Estimated by a model fitted to DFT

crystal & symmetry & case & theory & remark & result \\
\hline
anatase TiO2 & I41/amd & Be on Ti's site next to Fe on Ti's site & surrogate HSE & - & binding energy (Fermi energy at the conduction band edge, positive = bound) -0.22 eV \\
4H-silicon carbide & P6$_3$mc, No. 186 & S$_{\mathrm{Si}}$-F$_{\mathrm{i}}$ associate & ML-HSE & shallow levels aren't counted & (+1/0) level relative to the valence band maximum 2.35 eV \\
IGZO (InGaZnO$_4$) & P2/m, No. 10 & Al$_{\mathrm{In}}$-V$_{\mathrm{Ga}}$ associate, compositionally ordered alloy & ML-predicted HSE & - & binding energy ((Al$_{\mathrm{In}}$-V$_{\mathrm{Ga}}$)$^{•}$ formed from Al$_{\mathrm{In}}^{•}$ + V$_{\mathrm{Ga}}^{×}$, positive = bound) 0.6 eV \\
wurtzite aluminum nitride & - & Mg$_{\mathrm{Al}}$-Ta$_{\mathrm{Al}}$ associate & ML-predicted HSE & - & binding energy ((Mg$_{\mathrm{Al}}$-Ta$_{\mathrm{Al}}$)$^{×}$ formed from Mg$_{\mathrm{Al}}$′ + Ta$_{\mathrm{Al}}^{•}$, positive = bound) 0.66 eV \\
α-beryllium oxide & - & Cu$_{\mathrm{Be}}$-Si$_{\mathrm{Be}}$ associate & ML-estimated HSE & shallow levels aren't counted & (-1/-3) level relative to the valence band maximum 8.83 eV \\
monoclinic HfO2 & P21/c & Be on Hf's site next to interstitial Cu & estimated HSE & shallow levels aren't counted & (-1/-3) level relative to the valence band maximum 5.4 eV \\
diamond cubic silicon & - & S$_{\mathrm{Si}}$-Ni$_{\mathrm{i}}$ associate & ML-estimated HSE & - & binding energy ((S$_{\mathrm{Si}}$-Ni$_{\mathrm{i}}$)$^{••}$ formed from S$_{\mathrm{Si}}^{••}$ + Ni$_{\mathrm{i}}^{×}$, positive = bound) 0.05 eV \\
beta-gallium oxide & - & Cl$_{\mathrm{O}}$-Mo$_{\mathrm{Ga}}$ associate & ML-predicted HSE & - & binding energy ((Cl$_{\mathrm{O}}$-Mo$_{\mathrm{Ga}}$)$^{••••}$ formed from Cl$_{\mathrm{O}}^{•}$ + Mo$_{\mathrm{Ga}}^{•••}$, positive = bound) -1.36 eV \\
zirconia (ZrO$_2$) & P2$_1$/c, No. 14 & interstitial vanadium diffusion, monoclinic, net charge 0 & estimated r²SCAN & - & migration barrier 2.62 eV \\
zinc blende GeSi & F-43m, No. 216 & C$_{\mathrm{Si}}$-Sn$_{\mathrm{Si}}$ associate, compositionally ordered alloy & ML-predicted HSE & - & binding energy (Fermi energy at the valence band edge, positive = bound) 0.15 eV \\
wurtzite gallium nitride & P6$_3$mc, No. 186 & Ba$_{\mathrm{Ga}}$-Zn$_{\mathrm{Ga}}$ associate & ML-HSE & - & binding energy (Fermi energy at the conduction band edge, positive = bound) -0.36 eV \\
3C-gallium phosphide & - & C$_{\mathrm{P}}$-V$_{\mathrm{P}}$ associate & ML-estimated HSE & - & binding energy (Fermi energy at mid-gap, positive = bound) 0.56 eV \\
carbon (C) & Fd-3m, No. 227 & Cr interstitial defect neighboring a vanadium interstitial defect & ML-predicted HSE & - & binding energy (neutral pair from neutral constituents, positive = bound) 3.64 eV \\
zinc blende cadmium telluride & F-43m, No. 216 & As$_{\mathrm{Te}}$-F$_{\mathrm{Te}}$ associate & estimated HSE & - & binding energy (Fermi energy at mid-gap, positive = bound) 0.45 eV \\
zinc-blende GaAs & F-43m & F on As's site next to interstitial Cr & estimated HSE & - & binding energy (neutral pair from neutral constituents, positive = bound) 1.29 eV \\
wurtzite zinc oxide & P6$_3$mc, No. 186 & Ag$_{\mathrm{Zn}}$-V$_{\mathrm{Zn}}$ associate & ML-predicted HSE & shallow levels aren't counted & (0/-1) level relative to the valence band maximum 0.87 eV \\
α-alumina & - & Cl$_{\mathrm{i}}$-Na$_{\mathrm{i}}$ associate & ML-HSE & shallow levels aren't counted & (+1/0) level relative to the valence band maximum 4.04 eV \\
HZO (HfZrO$_4$) & Pc, No. 7 & Al$_{\mathrm{Zr}}$-Mg$_{\mathrm{Zr}}$ associate, compositionally ordered alloy & ML-predicted HSE & shallow levels aren't counted & (+1/0) level relative to the valence band maximum 0.7 eV \\
hexagonal BN & - & P on B's site next to Zn on B's site & ML-estimated HSE & shallow levels aren't counted & (0/-1) level relative to the valence band maximum 3.88 eV \\
diamond-cubic Ge & Fd-3m & Ca on Ge's site next to Sb on Ge's site & surrogate HSE & - & binding energy (neutral pair from neutral constituents, positive = bound) 1.09 eV \\
sphalerite (zinc sulfide) & - & Na$_{\mathrm{Zn}}$-Nb$_{\mathrm{Zn}}$ associate & ML-predicted HSE & shallow levels aren't counted & (0/-1) level relative to the valence band maximum 2.94 eV \\